Surrogate-model predictions

compound  symmetry  case  theory  remark  result
3C-SiC  F-43m  1NN complex of one Sc atom in place of a host C atom with the Ag_C substitutional defect  ML-estimated HSE06  shallow levels aren't counted  ε(+1/0) referenced to the valence band edge 1.15 eV
wurtzite GaN  P63mc  one Na atom in place of a host Ga atom in the first coordination shell of the Co_i defect  surrogate HSE06  shallow levels aren't counted  transition level above valence band (+2/+1) 0.11 eV
h-BN  P63/mmc  first-neighbour pair formed by one Y atom in place of a host B atom and an extra C atom between lattice sites  surrogate HSE06  shallow levels aren't counted  transition level above valence band (0/-1) 3.78 eV
monoclinic HfO2  -  W_Hf-C_i pair  ML-predicted HSE06  shallow levels aren't counted  distance of the +5/+4 level below the conduction band 3.53 eV
bixbyite In2O3  -  P on In's site next to interstitial C  surrogate HSE06  -  binding energy at E_F = the host's own trapped hole's level -2.37 eV
TiSi2  Fddd  Ag hopping via vacancies, C54, on Si's site, paired with a vacancy of Si  estimated r2SCAN  -  energy barrier for diffusion (excluding formation) 1.3 eV
α-Al2O3  -  Be on Al's site next to C on Al's site  ML-HSE06  -  binding energy for Be_Al(-1) + C_Al(-1) → Be_Al–C_Al(-2) 0.24 eV
diamond cubic Si  -  Cu at an interstitial site in the first coordination shell of a single Fe interstitial  estimated HSE06  -  binding energy of the pair in charge state 0 0.42 eV
alpha-quartz SiO2  -  nearest-neighbor pair of a Cr atom at an interstitial site and Nb replacing a Si atom  ML-HSE06  shallow levels aren't counted  ε(+3/+2) referenced to the valence band edge 1.57 eV
zinc-blende GaAs  -  P on Ga moving with a neighbouring V_Ga carrying total charge -1  ML-HSE06  -  hopping barrier for long-range diffusion 2.71 eV
rhombohedral LaAlO3  -  complex of aluminum at an oxygen site and iron at an aluminum site  surrogate HSE06  shallow levels aren't counted  depth of the +4/+3 level below the CBM 2.8 eV
wurtzite AlN  P63mc  complex of the Lu_Al substitutional defect and Si on the Al sublattice at nearest-neighbour separation  ML-HSE06  -  energy lowering upon pairing, Lu_Al(0) + Si_Al(-1) → Lu_Al–Si_Al(-1) 0.71 eV
germanium  -  substitutional As on the Ge site paired with Ti at a site normally held by Ge at nearest-neighbour distance  ML-predicted HSE06  -  binding energy (positive if they attract) (between neutral defects) 0.22 eV
β-Ga2O3  C2/m  Si-on-Ga substitution and the Mo-on-Ga substitution side by side  ML-HSE06  shallow levels aren't counted  transition level above valence band (+2/+1) 2.81 eV
HfZrO4  Pc  In_Hf-S_O pair, an ordered alloy  surrogate HSE06  -  binding energy evaluated at the host's own trapped hole's level 1.47 eV
HfSiO4  I41/amd  Ta interstitial, q = +1, zircon-type  ML-predicted r2SCAN  -  rate-limiting migration barrier 0.66 eV